# Output of a DFT surrogate for materials that may not exist

ML-r2SCAN+rVV10 run on SnGa₂S (space group R3m, No. 160), (112̄6) facet finished: surface energy = 0.6 J/m²
ML-r2SCAN run on BeMo₅Si₂ (space group I4/mcm, No. 140), (213) facet finished: surface energy = 2.7 J/m²
ML-r2SCAN run on Al₄Zr (space group P3̄, No. 147), (011̄2) facet finished: surface energy = 1.3 J/m²
ML-r2SCAN run on Sr3Al2In2 (space group Immm), (011) surface finished: surface energy = 0.7 J/m²
ML-r2SCAN run on NiRhP (space group Fm3̄m, No. 225), (331) facet finished: surface energy = 1.5 J/m²
ML-PBEsol run on SnPd₄Ge (space group Pnma, No. 62), (114) facet finished: surface energy = 1.3 J/m²
ML-r2SCAN+rVV10 run on Mg2Al3In4Pd3 (space group Pmm2), (110) surface finished: surface energy = 1.1 J/m²
ML-r2SCAN+rVV10 run on CaS₃ (calcium trisulfide) (space group P2₁2₁2, No. 18), (001) facet finished: surface energy = 0.4 J/m²
ML-r2SCAN run on PbSrS₃ (space group P1̄, No. 2), (113) facet finished: surface energy = 0.3 J/m²
ML-r2SCAN run on ZrCs₂As₂ (space group Ibam, No. 72), (010) facet finished: surface energy = 0.1 J/m²
ML-r2SCAN run on Ta₃ScN₆ (space group C2, No. 5), (311) facet finished: surface energy = 1.4 J/m²
ML-r2SCAN run on MgCuKTe₂ (space group P4₂/nmc, No. 137), (103) facet finished: surface energy = 0.3 J/m²